Estimated by a model fitted to DFT

[ML-r2SCAN+rVV10] hexagonal CrSb(10-10)/trigonal La2O2Se(01-11) junction (remark: this method failed a lab check: work of separation): work of separation = 0.56 J/m²
[ML-r2SCAN+rVV10] P4/nmm BaHI(001) on R3m InSe(0001): work of separation = 0.18 J/m²
[ML-r2SCAN+rVV10] film of Rh(001) on Ta-ended tungsten carbide-structured TaN(10−12) (remark: this method has passed no lab check, and failed one on pairs that react): work of separation = 5.67 J/m²
[ML-r2SCAN+rVV10] P63/mmc Nb4AlC3(0001) on Pm-3m YAg(100): work of separation = 2.98 J/m²